CaCO3 (Pmmn); ML-r2SCAN meta-GGA; m$_h$: 2.11 mₑ
CsAuSe (Cmcm), at T = 300 K; ML-r2SCAN+rVV10; isotope-pure lattice thermal conductivity (LTC): 0.76 W/m-K
LaGa$_2$P$_3$ (Pc), (101) facet; ML-r2SCAN+rVV10; surface energy per unit area: 0.87 J/m²
Sc3Mn2Si2Ni6 (Pc); ML-DFT (PBEsol); electrical resistivity at 300 K: 76 μΩ-cm
SrCaSe2 (R-3m); ML-r2SCAN meta-GGA (remark: without LO-TO splitting); ω$_{max}$(Γ): 220 1/cm
Cd3Ga2Si2P4S4 (P-4); ML-r2SCAN meta-GGA; high-frequency dielectric constant ε$_∞$: 7.15
BaB$_4$O$_6$F$_2$ (Cc); ML-HSE06 hybrid DFT; estimated band gap E$_g$: 8.03 eV
Im-3m Nb(110) on P63mc CdS(10-10); ML-r2SCAN+rVV10 with HSE06 band edges (remark: this method failed a lab check); n-type Schottky barrier: 0.10 eV
amorphous Ge43Ta14Se29Te14; ML-r2SCAN+rVV10 (remark: a learned potential made the glass); formation energy per atom (E$_{form}$): -0.18 eV per atom
Td-WTe$_2$/ML HfSe$_2$; ML-r2SCAN+rVV10 with HSE06 band edges (remark: this method failed a lab check); n-type Schottky barrier: 0.22 eV
Hg$_x$Cd$_{1-x}$Se (x = 0.3125)/ZnTe heterojunction (substrate: In$_{0.1875}$Al$_{0.8125}$Sb(001)); ML-HSE06 + SOC (remark: this method failed a lab check); E$_v$(Hg$_{0.3125}$Cd$_{0.6875}$Se) - E$_v$(ZnTe): -0.51 eV
PdSiSeS$_2$ (C2/m), (001) facet, from the bulk band edges; ML-HSE06 hybrid DFT; ionization energy: 6.48 eV